Approximate values from a learned model for known or invented materials (not simulated directly):

Calculations on Li₂MgSnSe₄ in Pmn2₁ with ML-HSE06 yield a predicted energy gap of 2.69 eV. With ML-HSE06, we obtain for LiMnZnF₆ in Cm a predicted energy gap of 3.65 eV.